Learned estimates of DFT results for real and hypothetical materials (not calculations).

| Formula | Space group | Method | Remark | Result |
|---|---|---|---|---|
| amorphous Si44Al22B18P16 oxide | - | ML-r²SCAN+rVV10 | a learned potential made the glass | E 59 GPa |
| InAsP (P content 75%)/AlAsSb (Sb content 93.75%) interface on GaSb(001) | - | ML-HSE06 + SOC | this method failed a lab check | CBM of AlAs0.0625Sb0.9375 relative to InAs0.25P0.75 1.1 eV |
| Mg3Be2Cd13Te15S3 | #15 | ML-r²SCAN+rVV10 | without LO-TO splitting | highest Γ-point phonon frequency 515 cm⁻¹ |
| film of cubic Bi4Ge3O12 (100) on cubic ZrCoBi (110) | - | ML-r²SCAN+rVV10 with HSE06 band edges | - | VBM of Bi4Ge3O12 relative to ZrCoBi -2.3 eV |